Estimates, from a fitted model

Table. ML-estimated average volume per atom [Å³].
BiCuMn (space group Pnma, #62) = 20.1
PbZr0.59Ti0.41O3 = 13.70
AsBaFFe (space group P4/nmm, #129) = 20.3
CaTe0.5W0.5O4 = 12.94
Be2Zn3SeS4 = 17.95
MnH6C5NO5 = 10.16
H4Hg2InSb = 17.44
Au3Gd3Rh6Si11 = 16.28